Surrogate-model predictions

The Cl–H complex (Cl$_{\mathrm{i}}$–H$_{\mathrm{i}}$) in alpha-Ge was studied in ML-predicted HSE, where its binding energy (positive if they attract) (Cl_i(+1) + H_i(-1) → Cl_i–H_i(0)) equals 1.39 eV. Pd$_{\mathrm{i}}$ diffusion in rhombohedral YOF [R$\bar{3}$m, rhombohedral] (+2 charge state) was studied in surrogate r²SCAN, where its migration barrier equals 1.92 eV. Within ML-HSE, the Re–vacancy complex (Re$_{\mathrm{Zn}}$–Va$_{\mathrm{Se}}$) in cubic ZnSe (remark: shallow levels aren't counted) is found to have a transition level above valence band (+1/0) of 1.49 eV. Within estimated HSE, Fe on Hf's site next to Zr on Hf's site in HfO2 [Pca21] is found to have a binding energy (positive if they attract) (Fe_Hf(0) + Zr_Hf(0) → Fe_Hf–Zr_Hf(0)) of 0.03 eV.